Machine-learning estimates, not calculations

A hydrogen interstitial neighboring hafnium-site copper (Hᵢ–Cu(Hf)) in monoclinic HfZrO₄ (Pc) (ordered alloy structure) was studied in ML-hybrid DFT (HSE06) (remark: shallow levels aren't counted), where its donor level (+1/0) above Ev equals 0.68 eV. A sodium interstitial neighboring gallium-site carbon (Naᵢ–C(Ga)) in GaAs was studied in estimated hybrid DFT (HSE06), where its association energy (C(Ga)⁻¹ + Naᵢ⁺¹ -> (C(Ga)-Naᵢ)⁰, > 0 is attractive) equals 0.73 eV. Silicon-site yttrium neighboring silicon-site boron (Y(Si)–B(Si)) in low quartz (SiO₂) was studied in estimated hybrid DFT (HSE06) (remark: shallow levels aren't counted), where its double acceptor level (−1/−2) above Ev equals 3.97 eV. Hfᵢ diffusion in cubic C (Fd-3m) (diamond-cubic, charge state +4) was studied in ML-predicted DFT (r2SCAN), where its migration barrier equals 2.66 eV. La on In's site next to Ti on In's site in bixbyite In2O3 (Ia-3) was studied in ML-predicted hybrid DFT (HSE06) (remark: shallow levels aren't counted), where its double donor level (+2/+1) above Ev equals 0.18 eV. Within ML-predicted DFT (r2SCAN), Feᵢ diffusion in cubic SiC (F-43m) (3C, charge state +1) is found to have a migration barrier of 2.43 eV. Within estimated hybrid DFT (HSE06), a manganese interstitial neighboring a chromium interstitial (Mnᵢ–Crᵢ) in Si (remark: shallow levels aren't counted) is found to have a double donor level (+2/+1) above Ev of 0.37 eV. Within ML-estimated hybrid DFT (HSE06), Si on Ga's site next to interstitial Ni in wurtzite GaN (P63mc) is found to have an association energy (Fermi energy at the valence band edge, > 0 is attractive) of -1.25 eV. Within ML-estimated hybrid DFT (HSE06), a cobalt interstitial neighboring zirconium-site titanium (Coᵢ–Ti(Zr)) in monoclinic ZrO₂ (remark: shallow levels aren't counted) is found to have a double donor level (+2/+1) above Ev of 2.67 eV. Within ML-DFT (r2SCAN), Zrᵢ diffusion in hexagonal Si₃N₄ (P6₃/m) (β-phase, charge state +4) is found to have a migration barrier of 0.68 eV. Br on O's site next to Ga on Al's site in α-Al2O3 (R-3c) was studied in surrogate hybrid DFT (HSE06), where its association energy (Br(O)⁺² + Ga(Al)⁰ -> (Br(O)-Ga(Al))⁺², > 0 is attractive) equals 0.22 eV. Within ML-predicted hybrid DFT (HSE06), Al on Hf's site next to Se on O's site in monoclinic HfO2 (P21/c) is found to have an association energy (Fermi energy at the conduction band edge, > 0 is attractive) of 1.31 eV. Within ML-hybrid DFT (HSE06), Ti on Ga's site next to interstitial H in zinc-blende GaP (F-43m) (remark: shallow levels aren't counted) is found to have a double donor level (+2/+1) above Ev of 0.44 eV. Within surrogate hybrid DFT (HSE06), C on Al's site next to Ga on Al's site in wurtzite AlN (P63mc) is found to have an association energy (neutral defects, > 0 is attractive) of 0.14 eV. Oxygen-site tellurium neighboring gallium-site lithium (Te(O)–Li(Ga)) in monoclinic InGaZnO₄ (P2/m) (ordered alloy structure) was studied in ML-estimated hybrid DFT (HSE06) (remark: shallow levels aren't counted), where its transition level (+4/+2) above Ev equals 0.72 eV. Within surrogate hybrid DFT (HSE06), the complex formed by a Li interstitial and a substitutional K impurity at the Ti site in rutile TiO₂ is found to have an association energy (K(Ti)⁻¹ + Liᵢ⁺¹ -> (K(Ti)-Liᵢ)⁰, > 0 is attractive) of 0.27 eV. Within surrogate hybrid DFT (HSE06), germanium-site magnesium neighboring germanium-site hafnium (Mg(Ge)–Hf(Ge)) in α-quartz GeO₂ is found to have an association energy (Hf(Ge)⁰ + Mg(Ge)⁻² -> (Hf(Ge)-Mg(Ge))⁻², > 0 is attractive) of 0.18 eV. Within surrogate hybrid DFT (HSE06), oxygen-site iodine neighboring oxygen-site arsenic (I(O)–As(O)) in hexagonal La₂O₃ is found to have an association energy (As(O)⁺¹ + I(O)⁺¹ -> (As(O)-I(O))⁺², > 0 is attractive) of 0.84 eV. A potassium interstitial neighboring yttrium-site aluminum (Kᵢ–Al(Y)) in C-type Y₂O₃ was studied in ML-estimated hybrid DFT (HSE06) (remark: shallow levels aren't counted), where its acceptor level (0/−1) above Ev equals 5.44 eV. Within surrogate hybrid DFT (HSE06), gallium-site zirconium neighboring gallium-site tantalum (Zr(Ga)–Ta(Ga)) in monoclinic Ga₂O₃ (remark: shallow levels aren't counted) is found to have a double donor level (+2/+1) below Ec of 0.78 eV. A chlorine interstitial neighboring scandium-site magnesium (Clᵢ–Mg(Sc)) in cubic Sc₂O₃ was studied in estimated hybrid DFT (HSE06) (remark: shallow levels aren't counted), where its double acceptor level (−1/−2) above Ev equals 4.27 eV. Within ML-hybrid DFT (HSE06), nitrogen-site phosphorus neighboring boron-site gallium (P(N)–Ga(B)) in h-BN (P6₃/mmc) is found to have an association energy (neutral defects, > 0 is attractive) of 0.35 eV.